Values estimated by a neural network for materials that may not exist (not simulated directly)

ML-r²SCAN+rVV10 run on tetragonal Ca16Bi2Sb3As10P5 in No. 123 finished: predicted band gap Eg = 0.0 eV
ML-r²SCAN with HSE06 band edges run on film of MgAu on ZnO (000-1) (remark: this method failed a lab check) finished: Ec − EF at the interface = 0.1 eV
ML-r²SCAN+rVV10 run on amorphous silicon strontium oxynitride (Si0.84Sr0.16O0.863N0.651) (remark: a learned potential made the glass) finished: modulus of elasticity = 116 GPa
an ML model of a dielectric-dependent hybrid with spin–orbit coupling run on interface of KTaO3 with NaNb0.75Sb0.25O3, coherently strained to (001)-oriented LaInO3 (remark: this method failed a lab check) finished: valence band step from NaNb0.75Sb0.25O3 to KTaO3 = 0.0 eV
ML-r²SCAN with HSE06 band edges run on film of ZrRuSi on Ge (100) (remark: this method failed a lab check) finished: Ec − EF at the interface = 0.5 eV
ML-r²SCAN+rVV10 run on P-6m2 WN (0001) on F-43m AlAs (110) (remark: this method failed a lab check) finished: work per unit area to separate the interface into two free surfaces = 3.1 J/m^2
ML-DFT (r2SCAN) run on Al3Os in contact with a-HfSiO4, with 4.5 interfacial O atoms per nm² (remark: a learned potential made the glass; this method failed a lab check) finished: effective work function (EWF) = 4.1 eV
ML-r²SCAN+rVV10 run on rhombohedral thallium bismuth ditelluride (TlBiTe2) in No. 166, calculated at 300 K finished: phonon thermal conductivity of the isotopically pure crystal = 1.0 W/m·K
ML-hybrid DFT (HSE06) run on monoclinic Ba2As7Br in No. 11, (100) face, from the bulk band edges finished: E_vac − E_VBM = 4.8 eV
ML-G0W0 with spin-orbit coupling run on Cs2Ag2ThSe4 in C2/m finished: predicted band gap Eg = 2.3 eV
ML-hybrid DFT (HSE06) run on tetragonal AgPbInF6 in No. 102, (100) face, from the bulk band edges finished: E_vac − E_VBM = 7.7 eV
ML-r²SCAN+rVV10 run on B-terminated NbB2 (0001) (aluminium diboride type) covered by Rh (001) (remark: this method failed a lab check) finished: reversible work per unit area to separate the interface into two free surfaces = 5.2 J/m^2